Machine-learning estimates, not calculations

CaF₂(110) on BaSnO₃(100) / ML-predicted r2SCAN+rVV10 / interface separation energy: 0.9 J m-2